Machine-learning estimates, not calculations

Crystal & Theory & Separation work [J/m^2] \\
\hline
P6/mmm LaCu2(10-11)/Pm-3m SrMg(111) stack & ML-r²SCAN+rVV10 & 1.68 \\
P21/c As2Se3(010)/Pnma LaYO3(100) stack & ML-r²SCAN+rVV10 & 0.54 \\
P-1 Ca2V2O7(001)/Fm-3m NaCl(110) stack & ML-r²SCAN+rVV10 & 0.61 \\
Fdd2 Y3Ge5(001) on Pm-3m NdZn(110) & ML-r²SCAN+rVV10 & 2.02 \\